Estimates for ideal, clean interfaces

Calculations on the NaBr (100) [Fm$\bar{3}$m]/MgGeAs$_2$ (110) [I$\bar{4}$2d] interface with surrogate r2SCAN+rVV10 yield a work of separation (WoS) of 0.3 J/m2.
Calculations on P41212 SiO2(100) on Pbcm TlF(100) with surrogate r2SCAN+rVV10 yield a work of separation (WoS) of 0.8 J/m2.
With surrogate r2SCAN+rVV10, we obtain for the YMg (111) [Pm$\bar{3}$m]/Cd (0001) [P6$_3$/mmc] interface a work of separation (WoS) of 1.9 J/m2.
With surrogate r2SCAN+rVV10, we obtain for P6/mmm ScB2(0001) on Pmmn Cu3Al(001) a work of separation (WoS) of 3.9 J/m2.
Calculations on Pm-3n Nb3Ge(111) on R-3m Bi2Te2S(0001) with surrogate r2SCAN+rVV10 (remark: this method failed a lab check: work of separation) yield a work of separation (WoS) of 2 J/m2.
With surrogate r2SCAN+rVV10, we obtain for the Sc (0001)/monoclinic tungsten trioxide-type WO$_3$ ($\bar{1}$01) interface (remark: this method failed a lab check: a work of adhesion's change between two substrates) an interfacial cleavage energy of 2.7 J/m2.
Calculations on P212121 ZnO2H2(001) on Fm-3m ZrO2(110) with surrogate r2SCAN+rVV10 yield a work of separation (WoS) of 1.7 J/m2.
Calculations on Pm-3m BaMoO3(100) on Pnma Sb2S3(100) with surrogate r2SCAN+rVV10 (remark: this method failed a lab check: work of separation) yield a work of separation (WoS) of 0.9 J/m2.
Calculations on P-3m1 Ag2F(01-11) on P63/mmc Pm(0001) with surrogate r2SCAN+rVV10 yield a work of separation (WoS) of 2.9 J/m2.
With surrogate r2SCAN+rVV10, we obtain for the Ce (111)/zircon-type HfSiO$_4$ (100) interface (remark: this method failed a lab check: a work of adhesion's change between two substrates) an interfacial cleavage energy of 1.5 J/m2.
Calculations on the Pd$_4$S (001) [P$\bar{4}$2$_1$c]/La$_2$O$_2$S (0001) [P$\bar{3}$m1] interface with surrogate r2SCAN+rVV10 (remark: this method failed a lab check: work of separation) yield a work of separation (WoS) of 1.4 J/m2.
With surrogate r2SCAN+rVV10, we obtain for the Ta$_6$S (100) [C2/c]/NbGa$_3$ (112) [I4/mmm] interface a work of separation (WoS) of 3.2 J/m2.
With surrogate r2SCAN+rVV10, we obtain for the Ga (111) [Cmce]/Fe (110) [Im$\bar{3}$m] interface a work of separation (WoS) of 3.4 J/m2.
With surrogate r2SCAN+rVV10, we obtain for Fdd2 PdF4(010) on Fm-3m NiO(100) a work of separation (WoS) of 1.9 J/m2.
Calculations on the Cr (110) [Im$\bar{3}$m]/HfO$_2$ (210) [Pca2$_1$] interface with surrogate r2SCAN+rVV10 (remark: this method failed a lab check: work of separation) yield a work of separation (WoS) of 1.9 J/m2.
With surrogate r2SCAN+rVV10, we obtain for the Co$_2$Al$_9$ (001) [P2$_1$/c]/LiH (100) [Fm$\bar{3}$m] interface (remark: this method failed a lab check: work of separation) a work of separation (WoS) of 1.2 J/m2.
With surrogate r2SCAN+rVV10, we obtain for P6/mmm LaCu2(0001) on P63/mmc WS2(0001) (remark: this method failed a lab check: work of separation) a work of separation (WoS) of 1.2 J/m2.
Calculations on the NbN (100) [Fm$\bar{3}$m]/PtCoO$_2$ (11$\bar{2}$0) [R$\bar{3}$m] interface with surrogate r2SCAN+rVV10 yield a work of separation (WoS) of 2.7 J/m2.
Calculations on the Pt (111)/MoN-ended δ-MoN-type MoN (11$\bar{2}$0) interface with surrogate r2SCAN+rVV10 (remark: this method has passed no lab check, and failed one on pairs that react) yield an interfacial cleavage energy of 3.6 J/m2.
With surrogate r2SCAN+rVV10, we obtain for the CoPt (001) [P4/mmm]/W (110) [Im$\bar{3}$m] interface a work of separation (WoS) of 6.1 J/m2.
Calculations on the Nb$_2$Se (100) [C2/m]/K$_2$Te (110) [Fm$\bar{3}$m] interface with surrogate r2SCAN+rVV10 (remark: this method failed a lab check: work of separation) yield a work of separation (WoS) of 0.6 J/m2.
With surrogate r2SCAN+rVV10, we obtain for the Zn (0001) [P6$_3$/mmc]/Sc$_5$Ge$_3$ (0001) [P6$_3$/mcm] interface a work of separation (WoS) of 2.2 J/m2.
Calculations on the TaS$_2$ (0001) [P6$_3$/mmc]/Os (10$\bar{1}$1) [P6$_3$/mmc] interface with surrogate r2SCAN+rVV10 yield a work of separation (WoS) of 2.1 J/m2.
With surrogate r2SCAN+rVV10, we obtain for the Nb$_3$B$_4$ (001) [Immm]/SrS (100) [Fm$\bar{3}$m] interface (remark: this method failed a lab check: work of separation) a work of separation (WoS) of 1 J/m2.
With surrogate r2SCAN+rVV10, we obtain for the NbN (100) [Fm$\bar{3}$m]/VTc (100) [Pm$\bar{3}$m] interface a work of separation (WoS) of 5.8 J/m2.
With surrogate r2SCAN+rVV10, we obtain for P63/mmc Hf(0001) on I4/mmm Pt2Si(100) a work of separation (WoS) of 4.4 J/m2.
With surrogate r2SCAN+rVV10, we obtain for the Al (001)/anti-CdI2-type Ta$_2$C (0001) interface (remark: this method has passed no lab check, and failed one on pairs that react) an interfacial cleavage energy of 4.4 J/m2.
Calculations on the Cr$_5$B$_3$ (101) [I4/mcm]/Sm (0001) [P6$_3$/mmc] interface with surrogate r2SCAN+rVV10 yield a work of separation (WoS) of 3.9 J/m2.
With surrogate r2SCAN+rVV10, we obtain for the MoSi$_2$ (001) [I4/mmm]/Sr$_3$SiO (010) [Pnma] interface (remark: this method failed a lab check: work of separation) a work of separation (WoS) of 1.8 J/m2.
Calculations on the Au (110) [Fm$\bar{3}$m]/Ag$_2$BaSnS$_4$ (100) [I222] interface with surrogate r2SCAN+rVV10 (remark: this method failed a lab check: work of separation) yield a work of separation (WoS) of 0.9 J/m2.
Calculations on P63/mmc PtSb(10-10) on I-42d ZnGeAs2(101) with surrogate r2SCAN+rVV10 (remark: this method failed a lab check: work of separation) yield a work of separation (WoS) of 0.7 J/m2.
Calculations on the LaOBr (001) [P4/nmm]/AgAlS$_2$ (101) [I$\bar{4}$2d] interface with surrogate r2SCAN+rVV10 yield a work of separation (WoS) of 0.2 J/m2.